Estimated by a model fitted to DFT

Crystal & Symmetry & System & Functional & Remark & Result \\
\hline
bulk hexagonal BN & - & Mn in place of one B atom beside Mg on the B site & surrogate HSE06 & shallow levels aren't counted & transition level above valence band (0/-1) 2.78 eV \\
α-quartz SiO2 & - & interstitial Cu next to interstitial Cu & ML-estimated HSE06 & - & defect-pair binding energy for Cu_i(-1) + Cu_i(-1) → Cu_i–Cu_i(-2) 0.05 eV \\
BAs & F-43m & interstitially diffusing Cr [+1], zinc-blende & ML-predicted HSE06 & - & migration barrier 1.47 eV \\
wurtzite GaN & P63mc & interstitial Cu directly beside the H_i defect & ML-predicted HSE06 & shallow levels aren't counted & location of ε(+2/0) above the valence band edge 2.14 eV \\
bixbyite In2O3 & Ia-3 & nearest-neighbour configuration of S substituting for O and a single S atom replacing O & ML-predicted HSE06 & shallow levels aren't counted & transition level above valence band (+6/+4) 0.43 eV \\
alpha-quartz GeO2 & P3121 & Ti on Ge's site next to interstitial vanadium (V, which isn't a vacancy) & surrogate DFT-HSE06 & shallow levels aren't counted & E$_{CBM}$ - E(1+/0) 0.9 eV \\
HfO2 & Pca21 & Al substituting for Hf immediately neighbouring one P atom in place of a host O atom & ML-estimated HSE06 & shallow levels aren't counted & distance of the +4/+2 level below the conduction band 3.66 eV \\
4H-SiC & - & nearest-neighbor pair of Si replacing a C atom and a Mg_Si substitution & estimated HSE06 & shallow levels aren't counted & transition level above valence band (-1/-2) 2.17 eV \\
Al2O3 & - & Co_i [+2], θ-phase & estimated HSE06 & - & rate-limiting migration barrier 0.42 eV \\
orthorhombic Si2N2O & - & nearest-neighbor pair of an O vacancy and a Se atom occupying an O site & surrogate HSE06 & shallow levels aren't counted & transition level above valence band (+2/0) 1.38 eV \\
bixbyite Sc2O3 & - & fluorine substituting for oxygen next to germanium at a scandium site & ML-HSE06 & - & neutral complex dissociation energy 2.65 eV \\
β-Si3N4 & - & Li at an interstitial site paired with substitutional Lu on the Si site at nearest-neighbour distance & estimated HSE06 & shallow levels aren't counted & ε(+1/0) referenced to the valence band edge 0.34 eV \\
diamond cubic Si & Fd-3m & nearest-neighbour configuration of interstitial C and Sc at a site normally held by Si & ML-predicted HSE06 & - & binding energy (positive if they attract) (Sc_Si(-1) + C_i(0) → Sc_Si–C_i(-1)) 0.96 eV \\
crystalline InGaZnO4, with Ga and Zn ordered in rows & - & substitutional Ca on the In site immediately neighbouring a single P atom replacing Zn & ML-estimated HSE06 & - & binding energy at E_F = mid-gap 1.07 eV \\
HfSiO4 & I41/amd & interstitial Ge atoms [-2], zircon-type & ML-HSE06 & - & migration enthalpy 0.83 eV \\
β-Ga2O3 & - & Lu on Ga's site next to Y on Ga's site & surrogate HSE06 & - & fixed-charge binding energy for Lu_Ga(0) + Y_Ga(0) → Lu_Ga–Y_Ga(0) 0.01 eV \\
monoclinic ZrO2 & - & vacancy left by a missing Zr atom and Ca at a site normally held by Zr on neighbouring sites & estimated HSE06 & shallow levels aren't counted & ε(0/-2) referenced to the valence band edge 1.53 eV \\
wurtzite AlN & - & Lu_Al substitution paired with a Sc_Al substitution & ML-predicted HSE06 & - & neutral-state association energy -0.05 eV \\
anatase TiO2 & I41/amd & complex of B substituting for Ti and Li replacing a Ti atom & ML-estimated HSE06 & - & reaction energy gain for B_Ti(-1) + Li_Ti(-3) → B_Ti–Li_Ti(-4) 0.13 eV \\
zinc-blende ZnS & - & nearest-neighbour configuration of Ca on the Zn sublattice and substitutional Sn on the Zn site & ML-estimated HSE06 & shallow levels aren't counted & location of ε(0/-2) above the valence band edge 3.34 eV \\
HfZrO4 & Pc & N atom occupying an O site beside a Cd atom occupying a Zr site, an ordered alloy & ML-predicted HSE06 & shallow levels aren't counted & ε(+3/+2) above the valence band maximum 1.53 eV \\
diamond & - & S on C's site next to interstitial Na & estimated HSE06 & - & defect-pair binding energy for S_C(-1) + Na_i(+1) + e⁻ → S_C–Na_i(-1) 3.01 eV \\
zinc-blende SiGe & F-43m & complex of an extra, interstitial Ni atom and a Ni_i interstitial, an ordered alloy & ML-estimated HSE06 & - & binding energy of the complex formed via Ni_i(0) + Ni_i(+1) → Ni_i–Ni_i(+1) 0.19 eV \\
2H-MoS2 & - & Si-on-S substitution in the first coordination shell of substitutional F on the S site & ML-HSE06 & - & binding energy, neutral complex from neutral partners 0.56 eV \\